crystal & symmetry & theory & predicted band gap [eV] \\
\hline
Ca$_{4}$S$_{3}$TeN$_{8}$ & Pccn, no. 56 & ML-DFT-HSE06 & 3.0 \\